We used a machine-learned model to estimate what the named method would give for every value below; these are not calculations or measurements. Some random noise has been added.

ML-predicted HSE puts the binding energy (positive if they attract) (between neutral defects) for $\mathrm{H_{i}}$-$\mathrm{Zr_{Ge}}$ in zincblende Si$_{0.5}$Ge$_{0.5}$ (ordered alloy) at about 1.6 eV.
We consider an interstitial Ti atom trapped by a cluster of one Sn substituted next to a vacancy in diamond cubic Si (Fd-3m) (remark: all defects neutral), for which the ML-predicted HSE interstitial trapping energy is 2.2 eV.
Method: ML-predicted HSE; property: binding energy (positive if they attract) (between neutral defects); structure: a lithium substitutional paired with a sulfur substitutional (LiGe–SGe) in diamond-cubic germanium (Fd-3m, no. 227); value: 2.59 eV.
For S_i–Cu_Si in Si-I, we find the ML-predicted HSE binding energy Eb (neutral defects, positive if bound) to be 1.8 eV.
The pairing energy for neutral defects (isolated defects minus complex) that ML-predicted HSE assigns to a nearest-neighbor Crᵢ–La_Si pair in Si-I is 2.3 eV.
Modelling a complex of interstitial silver and a chromium dopant on a silicon site in zinc-blende SiGe (ordered alloy) with ML-predicted HSE, one finds that the binding energy E<sub>b</sub> (neutral defects, energy cost of separating the pair) is 2.56 eV.
The table lists the ML-predicted HSE binding energy (positive if they attract) (between neutral defects) for a defect pair of a substitutional B impurity and a substitutional Li impurity in diamond-cubic germanium (Fd$\bar{3}$m) as 0.51 eV.
In this work, the pair binding energy (energy cost of separating the pair) for neutral defects for Au in an interstitial position adjacent to a substitutional S impurity (Au_{i}–S_{Si}) in silicon-I at the ML-predicted HSE level is about 1.22 eV.
Going by ML-predicted HSE, the binding energy (energy released on pairing) for neutral defects for a manganese–titanium defect pair (Mn_i–Ti_i) in Ge should be about 1.6 eV.
